Task: estimate the ML model of a dielectric-dependent hybrid+SOC result for the β-Al1.25In0.5Ga0.25O3/β-(AlxGa1−x)2O3 (x = 0.75) interface (substrate: β-Al0.75In0.5Ga0.75O3(010)) (remark: this method failed a lab check).
Answer: hole barrier from the first layer into the second layer 0.0 eV